Machine-learning estimates (not calculations):

| Compound | Symmetry | System | Theory | Remark | Result |
|---|---|---|---|---|---|
| film of hexagonal MoS$_{2}$ (0001) on Co$_{2}$Al$_{9}$ (001) | - | - | ML-r²SCAN+rVV10 | this method failed a lab check | work of separation 0.88 J/m² |
| orthorhombic Zr$_{3}$Al$_{3}$ZnCu$_{3}$Ag | Amm2 | - | ML-r2SCAN meta-GGA | - | plasma frequency 2.62 eV |
| NbTa on amorphous HfO2 | - | - | ML-r2SCAN meta-GGA | a learned potential made the glass; this method failed a lab check | effective work function 3.74 eV |
| tetragonal YSc$_{12}$Al$_{3}$ | P4/mmm | - | ML-r2SCAN meta-GGA | - | bulk modulus 60 GPa |
| cubic SnGe$_{14}$As | F-43m | - | ML-r2SCAN meta-GGA | - | bulk modulus 63 GPa |
| Ta$_{2}$O$_{5}$-TiO$_{2}$ glass (molar ratio 94.2:5.8) | - | - | ML-r²SCAN+rVV10 | a learned potential made the glass | density 7.39 g/cm³ |
| YSi (010) on MoSe$_{2}$ (0001) | - | - | ML-r²SCAN+rVV10 with HSE06 band edges | this method failed a lab check | electron barrier 0.43 eV |
| cubic Sr$_{12}$As$_{4}$P$_{2}$Se$_{3}$ | Fd-3m | - | ML-r²SCAN+rVV10 | - | hole mass 3.9 m_e |
| Sc2CuAs | Pmmn | (001) surface | ML-r2SCAN meta-GGA | - | work function 3.35 eV |
| monoclinic Bi$_{3}$AsSe$_{6}$ | Cm | - | ML-r²SCAN+rVV10 | - | predicted band gap 0.67 eV |
| amorphous C88H12 at 1.898 g/cm³ | - | - | ML-r²SCAN+rVV10 | a learned potential made the glass | Young's modulus 181 GPa |
| orthorhombic Pt$_{3}$Cu$_{4}$H$_{11}$ | Fmm2 | - | ML-r2SCAN meta-GGA | - | bulk modulus 112 GPa |
| Bi5CuS8 | P-1 | S vacancy | ML-r²SCAN with HSE06 band edges | further charges may be stable | transition level above valence band (0/-1) 1.02 eV |
| monoclinic Rb$_{5}$KBr$_{6}$ | C2/m | - | ML-r²SCAN+rVV10 | - | electron effective mass 0.37 electron masses |
| tetragonal Ca$_{2}$NiMoO$_{6}$ | I-4 | (110) slab, from the bulk band edges | ML-r²SCAN+U | - | ionization energy 5.63 eV |
| Ag2SmPuO6 | Fm-3m | - | ML-r2SCAN meta-GGA | - | bulk modulus 136 GPa |